Surrogate-model predictions

Within estimated HSE06, Ag substituting for C as a nearest neighbour of an interstitial F atom in diamond (C) (remark: shallow levels aren't counted) is found to have a (0/-1) level measured from the valence band maximum of 1.86 eV.
Aluminum substituting for indium paired with interstitial vanadium in indium monophosphide was studied in estimated HSE (remark: shallow levels aren't counted), where its (+2/+1) level relative to the valence band maximum equals 0.71 eV.